ML estimates for possibly hypothetical materials:

formula & space group & functional & least unscreened plasma energy over polarisations [eV] \\
\hline
AgPt$_2$Sc$_2$ & C2/c, #15 & ML-r²SCAN & 2.7 \\
Ga$_2$Rh$_2$Ni & I4/mmm, #139 & ML-r²SCAN & 4.2 \\
Mg3TiIn3Cu8Au6 & R3m & ML-r²SCAN & 3.9 \\
Sc2In2TeP3 & R-3m & ML-r²SCAN & 1.0 \\